Calculated results with some random noise added

Crystal; Case; Method; Remark; Result
germanium; substitutional antimony adjacent to substitutional phosphorus (Sb(Ge)–P(Ge)); approximate HSE06 hybrid DFT; -; binding energy (> 0 is attractive) for P(Ge)• + Sb(Ge)• + 2 e⁻ -> (P(Ge)–Sb(Ge))× 0.36 eV
sinoite (disilicon dinitride oxide); nitrogen monovacancy adjacent to antisite oxygen on the nitrogen sublattice (V(N)–O(N)); approximate HSE06 hybrid DFT; v_N can rearrange into a lower defect; binding energy (> 0 is attractive) for O(N)× + V(N)′ -> (O(N)–V(N))′ 1.97 eV